# Predictions of a model fitted to DFT for materials that may not exist (not first-principles results)

- Mo₈Rh₃Ta (P3m1): ML-r2SCAN imaginary part of the dielectric constant at a wavelength of 633 nm 37.3